ML-r2SCAN+U predicts that Mo$_2$Na$_2$CsFr$_3$F$_{12}$ [#225] has an energy offset ΔE to the next same-spin valence band of 0.002 eV.